- Li6SrCa3P2N8 (space group P-3m1): ML-r2SCAN electronic dielectric permittivity εel (r2SCAN meta-GGA) 4.66
- NbAs4P3O20 (space group P21): ML-r2SCAN optical permittivity ε_opt 3.07
- Mg4IrO6 (space group R-3c): ML-PBEsol+U optical permittivity ε_opt 6.16
- Li3Sb17Se9S30 (space group C2/c): ML-r2SCAN optical permittivity ε_opt 10.2
- Cu4O(AsO4)2 (space group P-1): ML-HSE06, on the structure from r2SCAN optical permittivity ε_opt 3.69
- CaAgTiTaO6 (space group F-43m): ML-HSE06 optical permittivity ε_opt 5.20
- InSbI8 (space group P21/m): ML-HSE06 optical permittivity ε_opt 5.50
- YSc3Te2Se4 (space group C2): ML-r2SCAN electronic dielectric permittivity εel (r2SCAN meta-GGA) 8.9
- CsSr(CO2)3 (space group R3): ML-HSE06 optical permittivity ε_opt 2.34
- MnCuP2O7 (space group P-1): ML-r2SCAN+U and HSE06 optical permittivity ε_opt 3.09
- ScAl2N3 (space group Immm): ML-r2SCAN optical permittivity ε_opt 6.66
- OsInGa2 (space group P2): ML-r2SCAN electronic dielectric permittivity εel (r2SCAN meta-GGA) 20.9